# ML estimates for materials that may not exist (not simulated directly)

Calculations on Si0.72Al0.28O0.817N0.696 glass with ML-r2SCAN meta-GGA (remark: a learned potential made the glass) yield a static dielectric constant of 7.20.
Calculations on amorphous Ge74Te26 with ML-r2SCAN meta-GGA (remark: a learned potential made the glass) yield a static dielectric constant of 26.4.
With ML-r2SCAN meta-GGA, we obtain for Ge29Sb4S48Te19 glass (remark: a learned potential made the glass) a static dielectric constant of 10.6.
With ML-r2SCAN meta-GGA, we obtain for 53.6SnO2–19In2O3–27.4SiO2 glass (mol%) (remark: a learned potential made the glass) a static dielectric constant of 12.4.
Calculations on Ti0.93Mg0.07O1.006N0.616 glass with ML-r2SCAN meta-GGA (remark: a learned potential made the glass) yield a static dielectric constant of 34.7.
Calculations on 50.9TiO2–21.2Al2O3–13.3BaO–14.5SiO2 glass (mol%) with ML-r2SCAN meta-GGA (remark: a learned potential made the glass) yield a static dielectric constant of 13.4.
Calculations on 85Ta2O5–15Bi2O3 glass (mol%) with ML-r2SCAN meta-GGA (remark: a learned potential made the glass) yield a static dielectric constant of 20.9.
With ML-r2SCAN meta-GGA, we obtain for amorphous In50Ba27Si15Zr8 oxide (remark: a learned potential made the glass) a static dielectric constant of 14.2.
With ML-r2SCAN meta-GGA, we obtain for Zr0.54Bi0.24Hf0.22O1.511N0.246 glass (remark: a learned potential made the glass) a static dielectric constant of 25.5.
With ML-r2SCAN meta-GGA, we obtain for 28.2Nb2O5–56.4SiO2–15.4GeO2 glass (mol%) (remark: a learned potential made the glass) a static dielectric constant of 8.8.
Calculations on 94.2Ga2O3–5.8WO3 glass (mol%) with ML-r2SCAN meta-GGA (remark: a learned potential made the glass) yield a static dielectric constant of 11.3.
With ML-r2SCAN meta-GGA, we obtain for Ge24Si17Se59 glass (remark: a learned potential made the glass) a static dielectric constant of 10.9.
With ML-r2SCAN meta-GGA, we obtain for As39Sb24Sn12Te25 glass (remark: a learned potential made the glass) a static dielectric constant of 38.1.
Calculations on Si0.62Ca0.26B0.12O0.547N0.755 glass with ML-r2SCAN meta-GGA (remark: a learned potential made the glass) yield a static dielectric constant of 9.1.
Calculations on amorphous Si63Hf37 oxynitride with 18% N with ML-r2SCAN meta-GGA (remark: a learned potential made the glass) yield a static dielectric constant of 8.9.
With ML-r2SCAN meta-GGA, we obtain for Hf81H13N6 glass (density 2.346 g/cm³) (remark: a learned potential made the glass) a static dielectric constant of 16.7.
Calculations on 65.8ZrO2–26.8Bi2O3–7.4Nb2O5 glass (mol%) with ML-r2SCAN meta-GGA (remark: a learned potential made the glass) yield a static dielectric constant of 25.7.
With ML-r2SCAN meta-GGA, we obtain for 49.3Ta2O5–26.9SiO2–23.9ZrO2 glass (mol%) (remark: a learned potential made the glass) a static dielectric constant of 15.1.
Calculations on 69.3SiO2–19Al2O3–7.2B2O3–4.6La2O3 glass (mol%) with ML-r2SCAN meta-GGA (remark: a learned potential made the glass) yield a static dielectric constant of 5.93.
With ML-r2SCAN meta-GGA, we obtain for Ge34Te66 glass (remark: a learned potential made the glass) a static dielectric constant of 28.7.
Calculations on 62.8SiO2–19.1CaO–6.4B2O3–11.7WO3 glass (mol%) with ML-r2SCAN meta-GGA (remark: a learned potential made the glass) yield a static dielectric constant of 5.87.
Calculations on amorphous Ta88Pb12 oxide with ML-r2SCAN meta-GGA (remark: a learned potential made the glass) yield a static dielectric constant of 19.9.
With ML-r2SCAN meta-GGA, we obtain for 97.4SiO2–2.6Ta2O5 glass (mol%) (remark: a learned potential made the glass) a static dielectric constant of 4.06.
Calculations on Ge35Sb25As7Te33 glass with ML-r2SCAN meta-GGA (remark: a learned potential made the glass) yield a static dielectric constant of 34.9.
With ML-r2SCAN meta-GGA, we obtain for 29.6Na2O–59.2SiO2–6.3Al2O3–4.9Sc2O3 glass (mol%) (remark: a learned potential made the glass) a static dielectric constant of 6.62.
With ML-r2SCAN meta-GGA, we obtain for 77.5Al2O3–14.4ZrO2–2.7Li2O–5.4SiO2 glass (mol%) (remark: a learned potential made the glass) a static dielectric constant of 9.4.
Calculations on amorphous B64Si19Ca10Al7 oxide with ML-r2SCAN meta-GGA (remark: a learned potential made the glass) yield a static dielectric constant of 4.78.
With ML-r2SCAN meta-GGA, we obtain for Si0.67Hf0.33O0.819N0.787 glass (remark: a learned potential made the glass) a static dielectric constant of 10.8.
Calculations on amorphous Ba88Si12 oxide with ML-r2SCAN meta-GGA (remark: a learned potential made the glass) yield a static dielectric constant of 17.1.
Calculations on 26.1La2O3–50.7ZrO2–23.1Nb2O5 glass (mol%) with ML-r2SCAN meta-GGA (remark: a learned potential made the glass) yield a static dielectric constant of 23.5.
Calculations on 79GeO2–21BaO glass (mol%) with ML-r2SCAN meta-GGA (remark: a learned potential made the glass) yield a static dielectric constant of 9.0.
Calculations on amorphous Sb34Ge13S53 with ML-r2SCAN meta-GGA (remark: a learned potential made the glass) yield a static dielectric constant of 16.6.